Estimated by a model fitted to DFT

Compound & Symmetry & System & Functional & Remark & Result \\
\hline
cubic GaAs & - & magnesium-silver pair ($\mathrm{Mg_{Ga}}$–$\mathrm{Ag_{Ga}}$) & ML-predicted hybrid DFT (HSE06) & - & binding energy for neutral defects (> 0 is attractive) 0.19 eV \\
diamond cubic Si & #227 & sodium-nitrogen pair ($\mathrm{Na_{i}}$–$\mathrm{N_{i}}$) & ML-estimated hybrid DFT (HSE06) & - & binding energy for n-type limit, E$_{F}$ = E$_{c}$ (> 0 is attractive) 1.2 eV \\
monoclinic ZrO2 & P21/c & Fe on Zr's site next to Nb on Zr's site & ML-predicted hybrid DFT (HSE06) & - & binding energy for Fermi level at the host's own trapped hole's level (> 0 is attractive) -0.11 eV \\
hexagonal BN & - & lithium-lithium pair ($\mathrm{Li_{B}}$–$\mathrm{Li_{B}}$) & ML-estimated hybrid DFT (HSE06) & - & binding energy for $\mathrm{Li_{B}}^{-1}$ + $\mathrm{Li_{B}}^{-1}$ ⇌ ($\mathrm{Li_{B}}$–$\mathrm{Li_{B}}$)$^{-2}$ (> 0 is attractive) 0.97 eV \\
ordered Hf$_{0.5}$Zr$_{0.5}$O$_{2}$ & #7 & hydrogen-lutetium pair ($\mathrm{H_{i}}$–$\mathrm{Lu_{Hf}}$), atomically ordered alloy & ML-predicted hybrid DFT (HSE06) & shallow levels aren't counted & donor ionization energy (0/+1) 5.13 eV \\
2H-MoS2 & P63/mmc & C on Mo's site next to Ga on Mo's site & surrogate hybrid DFT (HSE06) & shallow levels aren't counted & acceptor ionization energy (-1/0) 0.24 eV \\
Y$_{2}$O$_{3}$ & #206 & interstitial silicon diffusion, bixbyite, doubly positive & ML-hybrid DFT (HSE06) & - & migration barrier 1.79 eV \\
monoclinic HfO$_{2}$ & - & fluorine-bromine pair ($\mathrm{F_{O}}$–$\mathrm{Br_{O}}$) & ML-hybrid DFT (HSE06) & shallow levels aren't counted & (0/+2) level relative to the valence band maximum 4.91 eV \\
C-type Sc$_{2}$O$_{3}$ & - & potassium-iron pair ($\mathrm{K_{i}}$–$\mathrm{Fe_{i}}$) & estimated hybrid DFT (HSE06) & - & binding energy for n-type limit, E$_{F}$ = E$_{c}$ (> 0 is attractive) 0.54 eV \\
4H-SiC & #186 & scandium-germanium pair ($\mathrm{Sc_{C}}$–$\mathrm{Ge_{Si}}$) & ML-hybrid DFT (HSE06) & shallow levels aren't counted & (-1/0) level's depth below the conduction band minimum 1.39 eV \\
wurtzite BeO & #186 & selenium-carbon pair ($\mathrm{Se_{O}}$–$\mathrm{C_{O}}$) & ML-hybrid DFT (HSE06) & - & binding energy for $\mathrm{C_{O}}^{+1}$ + $\mathrm{Se_{O}}^{0}$ ⇌ ($\mathrm{C_{O}}$–$\mathrm{Se_{O}}$)$^{+1}$ (> 0 is attractive) 1.5 eV \\
beta-Si$_{3}$N$_{4}$ & - & vacancy-tellurium pair ($\mathrm{V_{N}}$–$\mathrm{Te_{N}}$) & ML-hybrid DFT (HSE06) & - & binding energy for $\mathrm{Te_{N}}^{+1}$ + $\mathrm{V_{N}}^{-1}$ ⇌ ($\mathrm{Te_{N}}$–$\mathrm{V_{N}}$)$^{0}$ (> 0 is attractive) 2.25 eV \\